None of the values below was calculated or measured; each is a machine-learned estimate of what the named method would yield. Some random noise has been added.

Next is a layer of Sb(0001) on a substrate of Pd2Si(11-21) (Fe2P structure) with S at a dose of 1.1e15 cm^-2 sandwiched between them (remark: not checked against measurements), where ML-estimated r2SCAN puts the relaxed work of separation (cost per unit area of detaching the film, with the impurity on the more favourable face) at 0.02 J/m².
Entry for a film of TiAl(101) on Al-ended Ti2AlN(0001) (211 MAX structure) with 3.7e14 atoms/cm² of C at the interface (remark: not checked against measurements): ML-estimated r2SCAN interfacial work of separation (both surfaces relaxed, impurity retained by the one that binds it more strongly) = about 2.52 J/m2.
Question: For a layer of TiN(001) on a substrate of Ru-ended caesium chloride-type RuSi(111) with P at a dose of 1.0e15 cm^-2 sandwiched between them (remark: not checked against measurements), what is the relaxed film-substrate work of separation in ML-estimated r2SCAN? Answer: 0.5 J/m².
The work of separation (relaxed, with the impurity staying on whichever surface gives the lower energy) that ML-estimated r2SCAN+rVV10 assigns to the Pd(001)/TiO2(110) (rutile structure) junction incorporating B at 13.7 atoms per nm² (remark: this method failed a lab check: a work of adhesion's change between two substrates) is about 1.53 J/m².
The ML-estimated r2SCAN+rVV10 functional places the relaxed adhesion energy (work per area to split the interface, minimized over which surface keeps the impurity) for Pb(111) on NaCl(001) (rock salt structure) with S impurities at 9.7e14 cm⁻² trapped beneath the film (remark: this method failed a lab check: a work of adhesion's change between two substrates) at 0.41 J/m².
Based on ML-estimated r2SCAN+rVV10, the work of separation (relaxed separated slabs minus the joined interface, per unit area, with the impurity on its preferred side) for Hf(0001) on Hf-ended aluminium diboride-type HfB2(0001) with N at an areal density of 6.7 nm^-2 trapped beneath the film (remark: this method has passed no lab check, and failed one on pairs that react) is estimated at about 4.65 J/m².
Note that the ML-estimated r2SCAN relaxed work of adhesion for the Au(111)/SrO-ended cubic perovskite-type SrTiO3(001) stack with 0.17 ML of B between the layers (remark: not checked against measurements) is 1.1 J/m².
